Surrogate-model predictions

monoclinic HfO2, empty Hf lattice site as a nearest neighbour of Fe on the Hf sublattice by ML-estimated HSE06 (remark: shallow levels aren't counted) -> position of the 0/-1 level above the VBM 1.16 eV
2H-WSe2, F on Se's site next to Mo on W's site by estimated HSE06 (remark: shallow levels aren't counted) -> 0/-1 ionization level above the VBM 1.34 eV
bixbyite Y2O3, interstitial F atom immediately neighbouring the Li interstitial by ML-estimated HSE06 (remark: shallow levels aren't counted) -> position of the +1/0 level above the VBM 0.94 eV
zinc-blende GaP, extra, interstitial C atom beside In in place of one Ga atom by ML-estimated HSE06 (remark: shallow levels aren't counted) -> 0/-1 level, VBM-referenced 1.49 eV
hafnon, HfSiO4, Si in place of one Hf atom beside an As_O substitution by ML-estimated HSE06 (remark: shallow levels aren't counted) -> ε(+1/0) − E_V 2.95 eV
rock-salt MgO, B on Mg's site next to P on Mg's site by ML-estimated HSE06 (remark: shallow levels aren't counted) -> energy of the +4/+2 transition above the valence band top 2.36 eV
corundum (Al2O3), Li on the Al sublattice and a single Be interstitial side by side by ML-predicted HSE06 (remark: shallow levels aren't counted) -> ε(+1/0) above the valence band maximum 0.65 eV
3C-SiC, Fe on Si's site next to a vacancy of Si by ML-estimated HSE06 (remark: shallow levels aren't counted) -> position of the +1/0 level above the VBM 0.48 eV
quartz-type GeO2, F_O-Na_Ge complex by surrogate HSE06 (remark: shallow levels aren't counted) -> -1/-2 thermodynamic level (from VBM) 2.59 eV
zinc-blende CdTe (F-43m), interstitial Cu atom as a nearest neighbour of an empty Cd lattice site by ML-estimated HSE06 (remark: shallow levels aren't counted) -> transition level above valence band (+1/-1) 0.27 eV
A-La2O3, nearest-neighbour pair of an extra O atom between lattice sites and Ti substituting for La by estimated HSE06 (remark: shallow levels aren't counted) -> transition level above valence band (+2/+1) 0.7 eV
zinc-blende AlAs, In substituting for Al paired with As on the Al sublattice at nearest-neighbour distance by surrogate HSE06 (remark: shallow levels aren't counted) -> +2/+1 level relative to the VBM 0.7 eV